Neural-network predictions (not first-principles results):

## cubic GeAs4S8 (space group F-43m, no. 216), V_As× defect, μ_As at the As-rich limit
ML-r2SCAN results
formation enthalpy: 1.87 eV

## cubic Be9PdSe2 (space group Pm-3m, no. 221)
ML-PBEsol results
bulk modulus B: 104 GPa